Estimates only: a machine-learned model predicted what each named method would give, and no value below is a calculation or measurement. Some random noise has been added.

As for interstitial Al next to interstitial Cl in diamond cubic Si (Fd-3m), the pairing energy (positive means attraction) for neutral defects with surrogate HSE06 comes out at 0.82 eV.
The surrogate r²SCAN number for the relaxed separation energy per unit area of LiF(001) (rock salt structure) covered first with O impurities at 8.1e14 cm⁻² and then with Rh(111) (remark: not checked against measurements) is about 0.1 J m-2.
We report the surrogate HSE06 binding energy for neutral defects (positive = bound) for Na on Al's site next to interstitial F in zinc-blende AlAs (F-43m) as 0.7 eV.
If you need the Eb for neutral defects (isolated defects minus complex) for a defect pair of a Sc substitutional on Zn and a Si substitutional on Se in SeZn, surrogate HSE06 gives 1.64 eV.
